Estimates for ideal, clean interfaces

{"formula": "Te2O5 (001) [P21] covered by RuO2 (101) [P42/mnm]", "xc": "surrogate r2SCAN+rVV10", "remark": "this method failed a lab check: work of separation", "work per unit area to separate the interface into two free surfaces [J/m2]": 1.31}
{"formula": "Bi2Te3 (0001) [R-3m] covered by NdSb (100) [Fm-3m]", "xc": "surrogate r2SCAN+rVV10", "remark": "this method failed a lab check: work of separation", "work per unit area to separate the interface into two free surfaces [J/m2]": 0.41}